# Machine-learning estimates for real and hypothetical materials (not first-principles results)

B-terminated Ta₂B(001) (CuAl2 type)–Ni(111) interface
functional: ML-r2SCAN+rVV10
remark: this method failed a lab check
work of interfacial separation per unit area: 4.9 J m⁻²

PtAs2 (space group Pa-3), Pt vacancy, in the growth that favours it most
functional: ML-r2SCAN with HSE06 band edges
remark: further charges may be stable
defect formation energy with EF halfway between the VBM and CBM: 3.8 eV

As(0001)/Bi₂Te₃ monolayer contact
functional: ML-r2SCAN+rVV10
work per unit area to rigidly separate the interface: 0.3 J m⁻²

B₀.₅₆Hf₀.₄₄O₁.₄₅N₀.₁₈ glass
functional: ML-r2SCAN+rVV10
remark: a learned potential made the glass
ΔEf: -2.9 eV atom⁻¹

Br2 H13 Mn2 N7 Th4 (space group P2₁/c)
functional: ML-HSE06
estimated band gap: 3.0 eV

Te₅₇As₄₃ glass
functional: ML-HSE06
remark: a learned potential made the glass
estimated bandgap without tail states: 1.3 eV

La3Ni3Sn (space group P63/m)
functional: ML-r²SCAN
estimated band gap: 0.0 eV

Nb₃Au(110)/SiO₂(001) [P4₁2₁2]
functional: ML-r2SCAN+rVV10 with HSE06 band edges
remark: this method failed a lab check
n-type SBH: 2.9 eV